- orthorhombic Mg4V2B2O9 (Cmc21, No. 36): ML-r²SCAN with spin–orbit coupling valence-band spin-splitting energy 0.03 meV
- orthorhombic Sr3B2S6 (Pmm2, No. 25): ML-r²SCAN with spin–orbit coupling valence-band spin-splitting energy 0.02 meV
- triclinic ordered Rb0.5Na0.5Al0.5Ga0.5Br4 (P1, No. 1): ML-r²SCAN with spin–orbit coupling valence-band spin-splitting energy 13.90 meV
- Cs2SrSnO4 (I-4): ML-r²SCAN with spin–orbit coupling valence-band spin-splitting energy 0.54 meV